amorphous Bi71Ga29 oxide by ML-r²SCAN+rVV10 (remark: a learned potential made the glass) -> formation energy -1.46 eV/atom
a-Sn16Ge14S70 (at.%) by an ML model of a learned potential -> density 2.95 g/cm³